Machine-learning estimates for real and hypothetical materials

GaN/a-Zr₂Pr₂O₇ interface by ML-r2SCAN with hybrid band edges (remark: a learned potential made the glass; this method failed a lab check; 4f levels left out) -> electron barrier height 1.57 eV
cubic RbAu(110)/tetragonal CdSiAs₂(101) by ML-r2SCAN+rVV10 (remark: this method failed a lab check) -> interfacial work of separation 0.72 J m⁻²
SiGe (93.75% Ge)/Si₀.₁₈₇₅Ge₀.₇₁₈₇₅Sn₀.₀₉₃₇₅ interface, strained to Si₀.₉₃₇₅Ge₀.₀₆₂₅ (001) by ML-HSE06 + SOC (remark: this method failed a lab check) -> valence band offset of the first layer with respect to the second layer -0.08 eV
Bi₂Te₃Se₆S₆ in Pmc2₁ by ML-HSE06 hybrid DFT -> estimated band gap 1.35 eV
Ni₂PtO₄ in P2/m by ML-r2SCAN, quasi-harmonic to first order -> average linear CTE at 300 K (r2SCAN) 7.9 ×10⁻⁶ K⁻¹
lanthanum trihydride in P-31m by ML-HSE06 hybrid DFT -> electronic contribution to the dielectric constant 6.67
SnMgAg₂Se₄ in Pc, Sn antisite on the Mg site (Sn_Mg) by ML-DD-RSH-CAM (remark: further charges may be stable) -> (-/0) acceptor level above the valence band 2.01 eV
non-crystalline Si₀.₇₄Hf₀.₁₇Zn₀.₀₉OxNy (N/(N+O) = 0.74) by ML-r2SCAN with HSE06's shift (remark: a learned potential made the glass; this method failed a lab check) -> estimated band gap energy by the Tauc method 3.87 eV
crystalline MgMo/a-HfO₂ by ML-r2SCAN meta-GGA (remark: a learned potential made the glass) -> work of adhesion Wad for rigid separation 2.47 J m⁻²
amorphous Ti48Zr40W12 by ML-r2SCAN meta-GGA (remark: a learned potential made the glass) -> formation energy E_f 0.17 eV per atom
(1-10)-oriented potassium sulphate surface in P-1 by ML-r2SCAN meta-GGA -> ionisation energy 5.41 eV
ordered Rb₁.₅Na₀.₅NpSe₃ in C2/m, Np antisite on the Na site (Np_Na), in the growth environment that most promotes this defect by ML-r2SCAN with HSE06 band edges (remark: further charges may be stable) -> formation energy ΔEf with the Fermi level at the center of the bandgap -0.17 eV
Pt in the Au matrix (T = 700 K) by ML-r2SCAN meta-GGA -> Gibbs energy of GB segregation -0.06 eV
non-crystalline GeO₂-HfO₂-Bi₂O₃-SiO₂ (20.7 mol% HfO₂, 6.2 mol% SiO₂ and 3.6 mol% Bi₂O₃, balance GeO₂) by ML-r2SCAN meta-GGA (remark: a learned potential made the glass) -> static k value 8.7
BPd₂Ru in P4/mmm by ML-r2SCAN meta-GGA -> rigidity modulus 83 GPa
PaK₄As₅ in I4 by ML-r2SCAN meta-GGA -> estimated band gap 1.10 eV
amorphous Cu82Al10Ta8 oxide by ML-r2SCAN+rVV10 (remark: a learned potential made the glass) -> Young modulus 83 GPa
Cs2CuMoSe4 in Fddd by ML-r2SCAN+rVV10 -> conduction-band effective mass 4.3 m_0
amorphous Si59B36Y5 oxynitride with 49% N by ML-r2SCAN+rVV10 (remark: a learned potential made the glass) -> density 2.60 g/cm^3
GaCl₂F in Pnna by ML-HSE06 hybrid DFT -> estimated band gap 5.51 eV
non-crystalline Ge₆₇B₁₇Ta₁₆ by ML-r2SCAN meta-GGA (remark: a learned potential made the glass) -> formation energy E_f 0.19 eV per atom
ordered MgS₀.₅Se₀.₅ in I-42d by ML-HSE06+D3 -> estimated band gap 3.98 eV
(30-31)-oriented PdIr₂CuLi₈ surface in P6/mmm by ML-RPBE -> NH adsorption energy using the revised PBE functional of Hammer, Hansen and Nørskov -0.41 eV
non-crystalline Ge₀.₅₃Zr₀.₂₁Ti₀.₂Te₀.₀₆O₂ by ML-r2SCAN+rVV10 (remark: a learned potential made the glass) -> formation energy E_f -2.39 eV per atom